Output of a DFT surrogate for known or invented materials (not simulated directly):

P-6m2 ZrTe(10-10)/Pbam Ca2SnO4(101) by ML-r2SCAN+rVV10 → shortest film–substrate distance 2.38 angstrom
Y2CoNi3Si4 (space group P-4m2, no. 115) by ML-DFT (r2SCAN) → SOC-corrected formation energy -0.83 eV/atom
Sr2ZrWO6 (space group I4/mmm, no. 139) by ML-r2SCAN+U → 66 component of the elastic stiffness tensor in Voigt notation 77.7 GPa
Ti6Bi2P (space group P4/m, no. 83) by ML-DFT (r2SCAN) → visible light transmittance of a 10 nm film 26.0 %